Crystal & Symmetry & Case & Functional & Remark & Result \\
\hline
Ag$_3$O$_2$Zn & Pc, No. 7 & - & ML-r²SCAN & - & compression modulus 104 GPa \\
monolayer MoSi2N4 on graphite & - & - & ML-r²SCAN+rVV10 with HSE06 band edges & this method failed a lab check & Schottky barrier Φ$_n$ 0.98 eV \\
Ti3P-type SiTa$_3$ & - & - & ML-GGA-PBEsol & - & intrinsic resistivity at 300 K 142 micro-ohm cm \\
F$_6$H$_3$PS & P1, No. 1 & - & ML-HSE & - & predicted VBM–CBM gap 6.64 eV \\
ZrPd2Pb & Fm-3m & (110) surface & ML-r²SCAN & - & E$_{surf}$ 1.14 J/m2 \\
CaTh4N4 & P2/m & (10-1) surface & ML-r²SCAN & - & E$_{surf}$ 0.98 J/m2 \\
Tl2Mg12Cd4InAlSe18 & Pm & neutral Se vacancy, Se-rich & ML-r²SCAN & - & formation energy 3.14 eV \\
amorphous Si72Al19Y9 oxide & - & - & an ML model of a learned potential & - & mass per unit volume 2.52 g/cm³ \\
NaCrTiO4 & P21/m & neutral Cr vacancy, Cr-rich & ML-r²SCAN & - & formation energy 7.00 eV \\
GeYZn & P2$_1$3, No. 198 & neutral Ge vacancy, Ge-rich & ML-r²SCAN & - & formation energy 2.05 eV \\
Ti4ZnIn3 & P4/mmm & (112) surface & ML-r²SCAN & - & WF 4.24 eV \\
Pt$_3$Ru$_4$ & Pnma, No. 62 & (100) face & ML-r²SCAN & - & WF 5.23 eV \\
BeCuInO$_3$ & Cm, No. 8 & In vacancy, optimal growth conditions for forming the defect & ML-r²SCAN with HSE06 band edges & further charges may be stable & midgap formation energy 2.04 eV \\
LaLuScTe$_6$Y & Cmcm, No. 63 & (011) face, from the bulk band edges & ML-HSE & - & ionization energy 5.44 eV \\
MnS$_2$Tl$_2$ & Ibam, No. 72 & neutral S vacancy, S-rich & ML-r²SCAN+rVV10 & - & formation energy 2.84 eV \\
C$_2$KN$_5$O$_2$ & P$\bar{1}$, No. 2 & (1$\bar{1}$1) face, from the bulk band edges & ML-HSE & - & ionization energy 6.94 eV \\
AgCo$_8$ & Cmcm, No. 63 & - & ML-GGA-PBEsol & - & elastic shear modulus 86 GPa \\
lithium tungstate & Pnma, No. 62 & - & ML-r²SCAN & without LO-TO splitting & highest phonon wavenumber at q = 0 (without LO–TO splitting) 968 cm⁻¹ \\
AsKLi$_2$O$_4$ & I$\bar{4}$2m, No. 121 & - & ML-HSE & - & predicted VBM–CBM gap 6.29 eV \\
two-layer LiAlP$_2$S$_6$ slab & - & - & ML-r²SCAN+rVV10 & this method failed a lab check & separation work 0.230 J/m2 \\
Ba0.5Ca0.5TiO3/BiGaO3 on SrTiO3(001) & - & - & an ML model of a dielectric-dependent hybrid + SOC & this method failed a lab check & band offset VBM(Ba$_{0.5}$Ca$_{0.5}$TiO$_3$) − VBM(BiGaO$_3$) -0.83 eV \\
CdBr$_2$(0001) [4H polytype] with a CaSO$_4$(010) overlayer & - & - & ML-r²SCAN+rVV10 with HSE06 band edges & - & band offset VBM(CaSO$_4$) − VBM(CdBr$_2$) -0.54 eV \\
monolayer MoSSe (S side down) on graphite & - & - & ML-r²SCAN+rVV10 & - & rigid work of separation 0.33 J/m2 \\
Be3Ru on amorphous Al2O3 with 4.5 O/nm² between them & - & - & ML-r²SCAN & a learned potential made the glass; this method failed a lab check & EWF 3.95 eV \\